Estimated by a model fitted to DFT

With ML-predicted HSE06, we obtain for the (N_i–Be_i) defect complex in GaN a binding energy (positive if they attract) (Be_i(+2) + N_i(-1) → Be_i–N_i(+1)) of 2.66 eV.